Crystal  Space group  Method  Resistivity at 300 K [μΩ cm]
ThTcGaH<sub>2</sub>  No. 194  ML-r²SCAN  36.0
Dy<sub>4</sub>MgGa<sub>3</sub>B<sub>16</sub>  No. 25  ML-r²SCAN  12.7